# Predictions of a model fitted to DFT (not first-principles results)

With ML-r2SCAN meta-GGA, we obtain for BaLaCaNbO6 [P1, no. 1] an energy offset between the first and second valence bands of 0.003 eV. With ML-r2SCAN meta-GGA, we obtain for Ag2MnSiS4 [I-4] a ZPVE of 39.3 meV atom⁻¹. Calculations on HfFe2Pt [P4/mmm, no. 123] with ML-r2SCAN meta-GGA yield a stiffness matrix element C66 of 86.6 GPa. With ML-r2SCAN meta-GGA, we obtain for Pd2CuAl [P4/mmm, no. 123] an imaginary part of the dielectric constant due to interband transitions at 1 eV of 45.4. Calculations on YLaNi [P21/m, no. 11] with ML-r²SCAN+rVV10 yield an abs. cross section per particle volume (small sphere in water, 400–700 nm) of 17.6 μm²/μm³. Calculations on RbMgCl3 [P63/mmc] with ML-r²SCAN and r²SCAN+rVV10 yield a maximum polar-mode LO frequency ω_LO of 381 cm⁻¹. With ML-r2SCAN meta-GGA, we obtain for Fe3N4Zn [P21, no. 4] an unscreened free-carrier plasma energy ħω_p of 1.47 eV. Calculations on Y2IrFeAl [Imm2, no. 44] with ML-r2SCAN meta-GGA yield a stiffness matrix element C13 of 75 GPa. Calculations on Co5Zn2AlGe2 [P4mm] with ML-r2SCAN meta-GGA yield a Fermi-level spin polarization magnitude of 0.3 %. With ML-r2SCAN meta-GGA, we obtain for Er2Ni2In [Cmmm, no. 65] a stiffness matrix element C11 of 135 GPa. With ML-r²SCAN with HSE06 band edges, we obtain for IrSn on InGaP2(001) (remark: this method failed a lab check) a Φ_Bp of 0.81 eV. With ML-r2SCAN meta-GGA, we obtain for Ti10Ge3As3 [P-62m, no. 189] an imaginary part of the dielectric constant at a wavelength of 633 nm of 20.6. With ML-r2SCAN meta-GGA, we obtain for ScAgGaSn [Pmmm] an imaginary part of the dielectric constant due to interband transitions at 0.75 eV of 28.5. Calculations on Cu2PtSb [Pmmn, no. 59] with ML-r2SCAN meta-GGA yield a lowest unscreened intraband plasma energy over electric-field directions of 4.78 eV. With ML-r2SCAN meta-GGA, we obtain for Ra2SnP4IrPt [P1, no. 1] a highest phonon frequency ω_max of 398 cm⁻¹. Calculations on Zn2Al2Se5 [P21, no. 4] (at 300 kelvin) with ML-r2SCAN meta-GGA yield a thermal-conductivity-weighted median phonon group velocity of 2.20 km s⁻¹. With ML-r²SCAN+rVV10, we obtain for a-Hf0.86W0.14O2.14 (remark: a learned potential made the glass) a mean cationic coordination number ⟨CN⟩ of 6.23. Calculations on ordered Sn4Ga0.5In2.5 [I-4, no. 82] with ML-r2SCAN meta-GGA yield a R(633 nm) of 75.9 %. Calculations on Zr3Zn2 [C2/m, no. 12] with ML-r2SCAN meta-GGA yield a stiffness matrix element C66 of 48.9 GPa. With ML-r2SCAN meta-GGA, we obtain for SrAlIr2Ga2 [P-3m1] an imaginary part of the dielectric constant due to interband transitions at 1.25 eV of 20.1. With ML-r2SCAN meta-GGA, we obtain for Ti8C3P2In3 [P-3m1, no. 164] a real permittivity ε′ at 633 nm of 3.9. Calculations on PbLa10S16 [P-4, no. 81] (at 300 kelvin) with ML-r2SCAN meta-GGA yield a thermal-conductivity-weighted median phonon group velocity of 2.23 km s⁻¹. With ML-r2SCAN meta-GGA, we obtain for Y2ScPt2 [P4/mbm, no. 127] a density of states at the Fermi level of 0.91 per eV per atom. Calculations on Cu2CdSiTeS3 [Cm] with ML-r2SCAN meta-GGA yield a predicted min. direct gap of 1.12 eV.